{"formula": "monoclinic C14H21NO3", "sg": "P21", "xc": "ML-r²SCAN+rVV10", "effective mass (holes) [m0]": 12}